# A fitted model's guesses for known or invented materials (not calculations)

Calculations on RbCeCoAg2O4 (P2_1/c, No. 14) with ML-r2SCAN+U and HSE06 yield an ion-clamped dielectric constant of 4.70.
With ML-r²SCAN, we obtain for the Nb2Fe3Ga(10-12) surface (P6_3/mmc, No. 194) a surface energy γ of 2.56 J/m^2.
With an ML model of a learned potential, we obtain for a-Se0.41S0.29Sb0.24Si0.06 a volumetric mass density of 4.15 g/cc.
With an ML model of a dielectric-dependent hybrid + spin-orbit coupling, we obtain for β-Al0.5In0.25Ga1.25O3/β-Al1.5In0.5O3 on β-Al0.25Ga1.75O3(010) (remark: this method failed a lab check) a CBO (β-Al1.5In0.5O3 − β-Al0.5In0.25Ga1.25O3) of 0.57 eV.